Approximate values from a learned model for known or invented materials (not simulated directly)

With ML-r²SCAN+rVV10 and r²SCAN, we obtain for Sm₃BeSiAg₃Sb₄Os [I-43d, cubic] an abs(d_h) of 0.14 pC/N.

With ML-DFT-r2SCAN, we obtain for K2ZnGeO4 [Pmn21] an abs(d_h) of 1.07 pC/N.